# A fitted model's guesses (not first-principles results)

When a vacancy on the antimony sublattice in Sb2TeS2 (space group R3m) is calculated with ML-r2SCAN+rVV10 with HSE06 band edges (remark: further charges may be stable), the (0/−1) CTL above the VBM is 0.02 eV.

We ran ML-HSE06 + SOC on InAs/In0.25Al0.75As0.5625Sb0.4375 on Al0.4375Ga0.5625As0.25Sb0.75(001) (remark: this method failed a lab check) and found that its conduction band step from InAs to In0.25Al0.75As0.5625Sb0.4375 is 1.19 eV.